Surrogate-model predictions

With surrogate r²SCAN+rVV10, we obtain for a film of P6̄m2 LiPd(101̄1) on P2₁2₁2₁ BaGeO₃(001) (remark: this method failed a lab check: work of separation) a work of separation of 1.28 J/m².
With surrogate r²SCAN+rVV10, we obtain for a film of P6₃/mmc Ti₃AlC₂(0001) on P6₃/mcm Sc₅Ge₃(0001) a work of separation of 3.41 J/m².